Zr3Al3C5 (0001) on an AlN (11-20) substrate
functional: ML-r2SCAN+rVV10
remark: this method failed a lab check
interface separation energy: 2.18 J/m^2

AsScTe3Zr (space group No. 47)
functional: ML-r2SCAN meta-GGA
B_0: 62 GPa